ML-DFT (r2SCAN) predicts that a neutral In vacancy in NaInMo2O8 in P2/c (In-rich) has a defect formation energy of 8.54 eV. ML-DFT (r2SCAN) predicts that a neutral B vacancy in Ag2InBS4 in I-4 (B-rich) has a defect formation energy of 3.47 eV.